Learned estimates of DFT results:

Formula  Space group  Case  Functional  Remark  Result
AuGaMgPd  F4̄3m, cubic  (111) slab  ML-r²SCAN  -  work function 4.1 eV
Ac₂O₇Zr₂  Fd3̄m, cubic  -  ML-r2SCAN+rVV10  -  bulk modulus K 167 GPa
GaIn₂TaTe₄  I4̄2m, tetragonal  (001) slab  ML-r2SCAN+rVV10  -  ionization energy 4.6 eV
bcc tungsten  -  isolated Ag solute atom  ML-r²SCAN  -  dissolution energy from the elemental solute 2.7 eV
niobium(V) oxide (Nb₂O₅)  C2/c, monoclinic  (112̄) slab, from the bulk band edges  ML-r²SCAN  -  ionization energy 7.8 eV
InSiSbO6  P42nm  temperature: 300  ML-r²SCAN  -  direction-averaged phonon thermal conductivity of the isotopically pure crystal at room temperature from the Boltzmann transport equation with r2SCAN 18 W/mK
Na2Al2Te3S  Cmcm  -  ML-r²SCAN  -  hole mass 0.8 m₀
AgPd₃S₄  P2/m, monoclinic  -  ML-r²SCAN  -  predicted band gap Eg 0.0 eV
N₅Zr₄  I4, tetragonal  -  ML-r²SCAN  -  direction-averaged coefficient of linear thermal expansion (CLTE) at room temperature 7 10⁻⁶/K
amorphous Sn₀.₅₇Zn₀.₂₉Mg₀.₁₄O₁.₅₇  -  -  ML-r2SCAN+rVV10  a learned potential made the glass  formation energy per atom (E_form) -1.8 eV per atom
AgGa₂Ge₃NdO₁₁  Fdd2, orthorhombic  -  ML-r²SCAN  -  hole mass 13 m₀
ZrTiV2Bi2O12  P1  -  an ML model of an optimally tuned hybrid with spin-orbit coupling  -  predicted band gap Eg 3.8 eV
Sr₀.₅Pb₀.₅SnO₃/K₀.₅Na₀.₅NbO₃ heterojunction grown on PbHfO₃(001)  -  -  an ML model of a dielectric-dependent hybrid + SOC  this method failed a lab check  valence band offset Ev(Sr₀.₅Pb₀.₅SnO₃) − Ev(K₀.₅Na₀.₅NbO₃) 0.2 eV
Nd (0001) deposited on SrGa₄O₇ (100)  -  -  ML-r2SCAN+rVV10 with HSE06 band edges  this method failed a lab check; 4f levels left out  Schottky barrier Φn 0.1 eV
O₄SnTi  Cmmm, orthorhombic  (010) slab  ML-r2SCAN+rVV10  -  ionization energy 7.6 eV
vanadium (V)  Im3̄m, cubic  isolated Cu solute atom  ML-r²SCAN  -  dissolution energy from the elemental solute 0.2 eV